Estimated by a model fitted to DFT

cubic K2Pt(110) with a cubic LuIr2(100) overlayer was studied in ML-estimated r2SCAN+rVV10 (remark: this method failed a lab check: work of separation), where its ideal work of separation equals 1.7 J/m^2.

R-3m NaErS2(10-11) on R-3m YOF(0001) was studied in ML-estimated r2SCAN+rVV10, where its ideal work of separation equals 0.5 J/m^2.

Within ML-estimated r2SCAN+rVV10, hexagonal YCo5(10-10) with a trigonal Ti6O(10-10) overlayer is found to have an ideal work of separation of 5.2 J/m^2.

I-43m Pd16S7(110) on Pm-3m NdZn(110) was studied in ML-estimated r2SCAN+rVV10, where its ideal work of separation equals 3.2 J/m^2.